RuIr2Ge7 in I4/mmm, (001) face
functional: ML-DFT-r2SCAN
workfunction: 4.57 eV

Ga2S3 in Imm2, Y incorporated on the Ga sublattice
functional: ML-r2SCAN with HSE06 band edges
remark: further charges may be stable
(0/−) level relative to the valence band maximum: 2.29 eV

pyrochlore Dy2V2O7
functional: ML-r2SCAN+U and HSE06
ε_inf: 5.52

MnPt3O4 in Pm-3n, (111) face
functional: ML-DFT-r2SCAN
surface energy: 1.01 J/m2

Fe6Ni15Pd2Pt4 in P42/nnm
functional: ML-DFT-r2SCAN
predicted band gap Eg: 0.00 eV

Mn6In5Sn2Pd9 in C2/m, (010) surface
functional: ML-DFT-r2SCAN
workfunction: 4.43 eV

ordered Mg0.75Hg0.25S in Cc, Mg-on-S antisite defect, under the most favorable growth conditions for the defect
functional: ML-r2SCAN+rVV10 with HSE06 band edges
remark: further charges may be stable
E_form (EF at midgap): 3.28 eV

Ag2NiSiTe4 in I-42m
functional: ML-r2SCAN+rVV10
remark: without LO-TO splitting
highest phonon wavenumber at q = 0 (without LO–TO splitting): 351 1/cm

GaAs0.9375P0.0625/In0.375Ga0.625As on GaAs(001)
functional: ML-HSE06 with spin–orbit coupling
remark: this method failed a lab check
conduction-band edge of the second layer above that of the first layer: -0.36 eV

Mg6AgGa in I4/mmm
functional: ML-DFT-r2SCAN
Drude plasma energy ħΩ_p: 7.09 eV

YAlGaSbO6 in P1, (1-10) face
functional: ML-DFT-r2SCAN
surface energy: 1.03 J/m2

H4Si3O4 in P21/c, (010) face
functional: ML-DFT-r2SCAN
surface energy: 0.12 J/m2

junction between β-AlGaO3 and β-Al1.5In0.5O3 on β-Lu2S3(−201)
functional: an ML model of a dielectric-dependent hybrid with spin–orbit coupling
remark: this method failed a lab check
valence-band edge of the first layer above that of the second layer: 0.02 eV

AgZnInSe3 in Cm, S on Se's site, in the growth that favours it most
functional: ML-r2SCAN+rVV10 with HSE06 band edges
remark: further charges may be stable
E_form (EF at midgap): 0.06 eV

Hf5Ti5CNO4 in C2/m, (11-2) surface
functional: ML-DFT-r2SCAN
workfunction: 3.32 eV

Rb2GeTe3 in P-1
functional: ML-DFT-HSE06
predicted band gap Eg: 1.60 eV

glassy S-Si-Se-As (34 at.% Si, 17 at.% Se and 13 at.% As, balance S)
functional: ML-DFT-HSE06
remark: a learned potential made the glass
predicted Eg excluding tail states: 2.94 eV

SrLa4Si3O13 in P63, (10-10) surface, from the bulk band edges
functional: ML-DFT-HSE06
ionization potential (IP): 7.13 eV

AgCrS2 in I-42d, Tm incorporated on the Ag sublattice, under the most favorable growth conditions for the defect
functional: ML-r2SCAN with HSE06 band edges
remark: further charges may be stable
E_form (EF at midgap): 1.98 eV

CuGa3O5 in P-6m2, (0001) face
functional: ML-DFT-r2SCAN
ionization potential (IP): 5.06 eV

glassy Se-Sn-Ge (36 at.% Sn and 8 at.% Ge, balance Se)
functional: ML-DFT-r2SCAN
remark: a learned potential made the glass
zero-frequency dielectric constant: 26.9

tetragonal AgGaS2(110)/rhombohedral Al2O3(0001) junction
functional: ML-r2SCAN+rVV10 with HSE06 band edges
valence-band edge of the film above that of the substrate: 2.15 eV

Sr3GaRhO6 in R-3c
functional: ML-DFT-r2SCAN
εs: 13.4

KAlBi3P in Pnma
functional: ML-DFT-r2SCAN
incompressibility: 21.5 GPa